Rough figures, taken from calculations and perturbed at random.

Evaluating the complex binding energy for Fermi level at the host's own trapped hole's level (positive = bound) for a vacancy on the O sublattice adjacent to substitutional Si on the Ga site in beta-gallium oxide (#12) (remark: Si_Ga–v_O(+3) has rearranged away from the named sites) with approximate HSE gives -0.8 eV.
This section concerns Si0.5Ge0.5 on (110) Si with Sb substitution for either Ge or Si at the interface (0.6×10¹⁴ atoms/cm²) (remark: the alloy is an ordered stand-in), whose interfacial segregation energy (Si bulk reference) in approximate r²SCAN is -0.03 eV.
For substitutional Nb on the Ti site adjacent to substitutional Al on the Ti site in anatase (titanium dioxide), we find the approximate HSE complex binding energy for neutral pair from neutral constituents (positive = bound) to be about 3.4 eV.
Going by approximate r2SCAN+rVV10, the unrelaxed work of separation W_sep for monolayer SnS2 on Pd(110) should be about 1.96 J/m^2.
At the approximate HSE level, the complex binding energy for Ge_Al (q = -1) + O_i (q = -2) → (Ge_Al-O_i) (q = -3) (positive = bound) for an O interstitial adjacent to substitutional Ge on the Al site in sapphire (alumina) is -0.1 eV.
For reference, the approximate HSE complex binding energy for neutral pair from neutral constituents (positive = bound) for an interstitial H atom adjacent to substitutional C on the N site in gallium nitride is about 3.91 eV.
For P replacing Ge at site 4 of an amorphous Ti0.62(Si,Ge)0.38 film in contact with Si0.5Ge0.5 (sample 1, coordination: 4 Ti, 1 Ge, 2 Si), approximate HSE06 with spin–orbit coupling gives the dopant segregation energy referenced to the bulk as about -1.56 eV.
The approximate HSE value of the double donor level (+2/+1) below E_c for an interstitial O atom adjacent to substitutional Ge on the Si site in 4H-silicon carbide (#186) (remark: at or just beyond a band edge in HSE06) is about 2.9 eV.
For Ti migration by the vacancy mechanism in Ni (Fm-3m, fcc, on Ni's site, paired with a vacancy of Ni), we find the approximate r²SCAN dopant–vacancy binding energy (positive for a bound pair) to be 0.1 eV.
For the Se dopant occupying Si site 3 in plane 1 of an amorphous Ti0.50Si0.50 contact to Si (4 Ti and 2 Si nearest neighbors, sample 14), the change in electron Schottky barrier height expected from approximate HSE06 with spin–orbit coupling is -0.17 eV.
